Surrogate-model predictions

Im$\bar{3}$m Nb(100)/I$\bar{4}$2m Zr$_3$GeO$_8$(001) interface by surrogate r2SCAN+rVV10 (remark: this method failed a lab check: work of separation) => W$_{sep}$ 3.18 J/m²
Pm$\bar{3}$m LaSn$_3$(100)/R$\bar{3}$m Tl$_2$O(0001) interface by surrogate r2SCAN+rVV10 (remark: this method failed a lab check: work of separation) => W$_{sep}$ 0.8 J/m²
Fm$\bar{3}$m TaN(100)/Pm$\bar{3}$m HfIr$_3$(100) interface by surrogate r2SCAN+rVV10 => W$_{sep}$ 4.6 J/m²
Cmc2$_1$ HfGeTe$_4$(010)/Fm$\bar{3}$m Na$_2$S(110) interface by surrogate r2SCAN+rVV10 => W$_{sep}$ 0.24 J/m²